Estimated by a model fitted to DFT

Q: What does ML-r2SCAN+rVV10 give for a cubic YH2(111)/trigonal CaIr2P2(10-10) junction (remark: this method failed a lab check: work of separation)?
A: The W_sep is 1.58 J m⁻².

Task: estimate the ML-r2SCAN+rVV10 result for P4/mbm Mo3B2(201) on Pnnm PtGe2(010).
Answer: W_sep 3.13 J m⁻²

Q: What does ML-r2SCAN+rVV10 give for a cubic SrMg(111)/cubic Pd3Sn(111) junction?
A: The W_sep is 2.5 J m⁻².

Q: What does ML-r2SCAN+rVV10 give for Im-3m K(100) on P63/mcm Ti5Si3(0001)?
A: The W_sep is 0.94 J m⁻².

Task: estimate the ML-r2SCAN+rVV10 result for a tetragonal ScPO4(110)/hexagonal AlN(11-20) junction.
Answer: W_sep 0.82 J m⁻²

Q: What does ML-r2SCAN+rVV10 give for R-3 CaPtF6(01-12) on I-42d CuAlS2(101)?
A: The W_sep is 0.86 J m⁻².

Q: What does ML-r2SCAN+rVV10 give for Pm-3m YPd3(110) on P63mc MoN(10-10)?
A: The W_sep is 3.01 J m⁻².

Q: What does ML-r2SCAN+rVV10 give for Pm-3m TbHg(110) on F-43m AlSb(110) (remark: this method failed a lab check: work of separation)?
A: The W_sep is 1.47 J m⁻².